Calculated results with some random noise added

4H-silicon carbide, Ga_i migration, charge state +1 by approximate HSE06 => migration barrier (within the (0 0 1) plane) 2.06 eV
monoclinic zirconium dioxide, O_i–Hf_Zr by approximate HSE06 => binding energy (positive if they attract) (Hf_Zr(0) + O_i(-2) → Hf_Zr–O_i(-2)) 0.13 eV
wurtzite zinc oxide, V_Zn–Cu_Zn by approximate HSE06 => transition level above valence band (+1/0) 0.35 eV
cubic Cu2O (copper(I) oxide) (Pn-3m, cubic), Cl_O–Cl_O by approximate HSE06 => transition level above valence band (+1/0) 0.71 eV
hexagonal La2O3 (P-3m1), F on O's site next to Hf on La's site by approximate HSE06 => binding energy (positive if they attract) (F_O(-1) + Hf_La(-1) → F_O–Hf_La(-2)) 0.5 eV
α-quartz silica, H_i–V_Si by approximate HSE06 (remark: v_Si(-3) may not be converged) => binding energy (positive if they attract) (v_Si(-3) + H_i(+1) → v_Si–H_i(-2)) 5.2 eV
diamond (carbon), P_C–B_C by approximate HSE06 => binding energy (positive if they attract) (Fermi level at the conduction band's bottom) 0.7 eV
2H-tungsten diselenide, Ta_W–P_Se by approximate HSE06 => binding energy (positive if they attract) (P_Se(0) + Ta_W(-1) → P_Se–Ta_W(-1)) -0.06 eV
orthorhombic nickel monosilicide, Ni-vacancy-assisted migration of Ni-site Pd by approximate r2SCAN => migration barrier (in all three dimensions) 2.28 eV
antiferrodistortive STO, H_i–H_i by approximate HSE06 (remark: sensitive to the host's soft mode; the perfect host can distort, which the reference lacks) => binding energy (positive if they attract) (H_i(+1) + H_i(+1) → H_i–H_i(+2)) -0.39 eV
wurtzite gallium nitride, P_N–Li_Ga by approximate HSE06 (remark: Li_Ga–P_N can rearrange into a lower defect) => binding energy (positive if they attract) (between neutral defects) 1.7 eV
θ-aluminum oxide, Cu_i migration, charge state +1 by approximate HSE06 => migration barrier (along [0 1 0]) 0.13 eV
bixbyite indium(III) oxide, Pt_i migration, charge state +2 by approximate r2SCAN (remark: r2SCAN's barrier changed by +0.32 eV from the smaller supercell to the larger, so it may not be converged in the cell's size) => migration barrier (in all three dimensions) 1.22 eV
anatase titanium dioxide (I41/amd, tetragonal), Mg_Ti–Al_Ti by approximate HSE06 (remark: the host may rearrange around Al_Ti–Mg_Ti(+1); a lower state of Al_Ti–Mg_Ti(+1) may be missing; the host may rearrange around Al_Ti–Mg_Ti(0)) => transition level below conduction band (+1/0) 3.05 eV
zinc-blende gallium arsenide (F-43m, cubic), Be_Ga–Be_Ga by approximate HSE06 => binding energy (positive if they attract) (Fermi level at the conduction band's bottom) -0.4 eV
m-hafnia, Cu_i–Sn_Hf by approximate HSE06 => binding energy (positive if they attract) (Sn_Hf(0) + Cu_i(+3) → Sn_Hf–Cu_i(+3)) -0.13 eV
β-silicon nitride, Mg_Si–C_Si by approximate HSE06 => transition level above valence band (-1/-2) 2.32 eV
rutile tin dioxide (P42/mnm, tetragonal), N_O–In_Sn by approximate HSE06 (remark: N_O(+4) may not be converged; the host may rearrange around N_O(+4)) => binding energy (positive if they attract) (In_Sn(-1) + N_O(+4) → In_Sn–N_O(+3)) 3.29 eV
α-quartz germania, Ga_i migration, charge state +1 by approximate HSE06 (remark: The lowest form's or the saddle's largest moves, in the smaller cell and then in HSE06, add up to over 0.8 Å, so HSE06's value is less sure) => migration barrier (along [0 0 1]) 1.34 eV
rhombohedral LAO (R-3c, rhombohedral), Mg_Al center by approximate HSE06 => transition level above valence band (+2/+1) 0.17 eV
2H-MoS2 (P63/mmc), vacancy of Mo next to a vacancy of S by approximate HSE06 => binding energy (positive if they attract) (between neutral defects) 2.54 eV
wurtzite aluminum nitride (P63mc, hexagonal), Y_Al–Be_Al by approximate HSE06 => binding energy (positive if they attract) (Be_Al(-1) + Y_Al(0) → Be_Al–Y_Al(-1)) 0.45 eV
monoclinic ordered Hf0.5Zr0.5O2 (Pc, monoclinic), H_i–Al_Zr, alloy with ordered site occupancy by approximate HSE06 => binding energy (positive if they attract) (Fermi level at the conduction band's bottom) 0.08 eV
MgO (Fm-3m), vacancy of Mg next to a vacancy of Mg by approximate HSE06 => transition level above valence band (-2/-3) 2.1 eV
zinc-blende ZnS, K_i migration, charge state +1 by approximate HSE06 (remark: The lowest form's or the saddle's largest moves, in the smaller cell and then in HSE06, add up to over 0.8 Å, so HSE06's value is less sure) => migration barrier (in all three dimensions) 0.05 eV
CaF2 (Fm-3m), Na on Ca's site next to a vacancy of F by approximate HSE06 => transition level above valence band (0/-1) 8.59 eV
diamond cubic silicon (Fd-3m, cubic), Co_i–Ge_Si by approximate HSE06 => binding energy (positive if they attract) (between neutral defects) -0.69 eV
garnet YAG, Mg_i migration, charge state +2 by approximate r2SCAN => migration barrier (in all three dimensions) 1.04 eV
alpha-germanium, Sn_Ge–Bi_Ge by approximate HSE06 => binding energy (positive if they attract) (between neutral defects) 0.02 eV
rock-salt zirconium nitride, Zr-vacancy-assisted migration of Zr-site Ti by approximate r2SCAN (remark: The lowest form has the vacancy as far from the guest as the definition allows, so they may repel, and be kept together only by the definition) => migration barrier (in all three dimensions) 3.74 eV
ZrSiO4 (I41/amd), Sb migration by the interstitial mechanism, zircon-type, charge -1 by approximate r2SCAN => migration barrier (along [0 0 1]) 0.63 eV
cubic scandia, V_Sc–Zr_Sc by approximate HSE06 (remark: the host may rearrange around Zr_Sc–v_Sc(+2); the host may rearrange around v_Sc(+1)) => binding energy (positive if they attract) (Zr_Sc(+1) + v_Sc(+1) → Zr_Sc–v_Sc(+2)) 0.1 eV